* stannite GaZn₂CuS₄, (211) face, from the bulk band edges: ML-r²SCAN CBM depth below vacuum 3.8 eV